Estimates from a network trained on simulations for real and hypothetical materials:

Calculations on a (02-21)-oriented surface of rhombohedral RbIrF6 (space group R-3) (from the bulk band edges) with ML-DFT (r2SCAN) yield an ionization potential (IP) of 7.2 eV. With ML-hybrid DFT (HSE06), we obtain for a (0001)-oriented surface of trigonal W(PO4)2 (space group P-3m1) (from the bulk band edges) an ionization potential (IP) of 9.9 eV. Calculations on a (-111)-oriented surface of triclinic Li12La3As7 (space group P1) (from the bulk band edges) with ML-r2SCAN+rVV10 yield an ionization potential (IP) of 3.6 eV. With ML-hybrid DFT (HSE06), we obtain for a (110)-oriented surface of orthorhombic ordered Sr0.5Ca0.5O (space group Pmma) (from the bulk band edges) an ionization potential (IP) of 4.5 eV. With ML-hybrid DFT (HSE06), we obtain for a (110)-oriented surface of orthorhombic CdWON2 (space group Pmc21) (from the bulk band edges) an ionization potential (IP) of 6.4 eV. With ML-hybrid DFT (HSE06), we obtain for a (111)-oriented surface of cubic PtIn6Al2O8 (space group Fm-3m) (from the bulk band edges) an ionization potential (IP) of 5.7 eV. Calculations on a (110)-oriented surface of orthorhombic Sr9Ta7Ni6O33 (space group Pna21) (from the bulk band edges) with ML-r2SCAN+U yield an ionization potential (IP) of 4.8 eV. Calculations on the (105) surface of Ba5Se4O (space group Immm) (from the bulk band edges) with ML-r2SCAN+rVV10 yield an ionization potential (IP) of 4.3 eV.